Learned estimates of DFT results for possibly hypothetical materials (not first-principles results)

With ML-r2SCAN+rVV10, we obtain for the Fe_Si–Si_Fe double antisite in FeCaSi (P4/nmm) (charge: 0) an antisite pair formation energy (nearby sites) of 2.79 eV. Calculations on Bi/Ir site exchange in intermetallic Ba8Ir2Bi3 (C2/m, #12) (charge: 0) with ML-r2SCAN yield an antisite pair formation energy (nearby sites) of 1.39 eV.